Values estimated by a neural network for materials that may not exist

interface between Ir(001) and MoO3(100) (molybdite structure)
functional: ML-r²SCAN+rVV10
remark: this method failed a lab check
work of separation: 1.02 J m⁻²

TaPtSc3 (Cmcm)
functional: ML-r2SCAN
ħω_p: 2.50 eV

(110)-oriented SnInCu2S4 surface (I-42m)
functional: an ML model of the study of adsorption in HSE06+D4 (starting from r²SCAN's structures)
OH adsorption energy (HSE06+D4): 0.40 eV

K2HgSnS4 (C2)
functional: ML-r²SCAN+rVV10
hole effective mass mp*: 1.40 m_0

Ga3AgAs2Te2 (P-1), point defect v_Ag
functional: ML-HSE06
remark: further charges may be stable
ε(0/-1) − Ev: 0.04 eV

Fe6NiGeB (R3m)
functional: ML-r2SCAN
shear modulus G: 63 GPa

GeS(001) deposited on RuSb2(110)
functional: ML-r²SCAN+rVV10
remark: this method failed a lab check
work of separation: 0.57 J m⁻²

FeSrF5 (P21/c), neutral point defect v_F, F-rich chemical potentials
functional: ML-r²SCAN+U
defect formation energy: 3.94 eV

(001)-oriented Sc3LuO6 surface (P21/m), from the bulk band edges
functional: ML-r2SCAN
ionization potential (IP): 5.89 eV

SrMg2Sb2(0001)/BiInO3(010) stack
functional: ML-r²SCAN+rVV10 with HSE06 band edges
valence-band offset (SrMg2Sb2 minus BiInO3): 2.29 eV

V2PaTl3Se6 (C2/m)
functional: ML-HSE06
predicted band gap Eg: 1.47 eV

Al0.625Ga0.375As0.8125P0.1875–AlxGa1−xAs (x = 0.5) heterointerface, coherently strained to (001)-oriented GaAs
functional: ML-HSE06+SOC
remark: this method failed a lab check
valence-band offset (Al0.625Ga0.375As0.8125P0.1875 minus Al0.5Ga0.5As): -0.14 eV

CaO2(001) deposited on ScNiSb(110), lattice match 2
functional: ML-r²SCAN+rVV10
remark: this method failed a lab check
work of separation: 3.71 J m⁻²

interface between Au(001) and Ti-terminated Ti2SC(0001) (211 MAX structure)
functional: ML-r²SCAN+rVV10
remark: this method failed a lab check
work of separation: 4.32 J m⁻²

Mn2CaSb2 (P-3m1), at 300 kelvin
functional: ML-r²SCAN+rVV10
kL (no isotope scattering): 5.8 W/(m·K)

PuHf2O6 (C2/c)
functional: ML-HSE06
static dielectric constant: 20.1